Estimated by a model fitted to DFT

When a complex of a Sc substitutional on Zr and a Ti substitutional on Hf in hafnium zirconate [#7] (long-range-ordered alloy) is calculated with ML-predicted DFT-HSE06, the binding energy (positive if bound) for Sc_Zr⁻¹ + Ti_Hf⁻² -> (Sc_Zr–Ti_Hf)⁻³ is -0.27 eV.
We ran ML-predicted DFT-HSE06 on a complex of a Ca substitutional on Hf and a Si substitutional on Hf in polar orthorhombic hafnium(IV) oxide [#29] and found that its binding energy (positive if bound) for Ca_Hf⁻² + Si_Hf⁰ -> (Ca_Hf–Si_Hf)⁻² is 0.58 eV.
We ran ML-estimated DFT-HSE06 on a complex of a B substitutional on Si and a C substitutional on N in β-trisilicon tetranitride and found that its binding energy (positive if bound) for B_Si⁻¹ + C_N⁺¹ -> (B_Si–C_N)⁰ is 1.58 eV.
We ran ML-DFT-HSE06 on Sn on Al's site next to Ti on Al's site in α-Al2O3 [R-3c] (remark: shallow levels aren't counted) and found that its charge-state transition level (0/-1) referenced to the VBM is 5.76 eV.
When a complex of a Ti substitutional on Zr and a Zr-on-O antisite in monoclinic zirconium(IV) oxide is calculated with surrogate DFT-HSE06, the binding energy (positive if bound) for Ti_Zr⁰ + Zr_O⁺¹ -> (Ti_Zr–Zr_O)⁺¹ is 1.76 eV.
We ran ML-estimated DFT-HSE06 on a complex of a Ca substitutional on Si and an O-on-Si antisite in quartz (silicon(IV) oxide) [#154] and found that its binding energy (positive if bound) for Fermi energy at the valence band edge is 1.16 eV.
When Ag on Si's site next to a vacancy of Si in 3C-SiC [F-43m] is calculated with ML-estimated DFT-HSE06 (remark: shallow levels aren't counted), the charge-state transition level (-1/-2) under the CBM is 0.48 eV.
We ran ML-predicted DFT-HSE06 on a complex of a Mo substitutional on Ga and an Y substitutional on Ga in wurtzite gallium mononitride [#186] and found that its binding energy (positive if bound) for neutral pair from neutral constituents is 0.17 eV.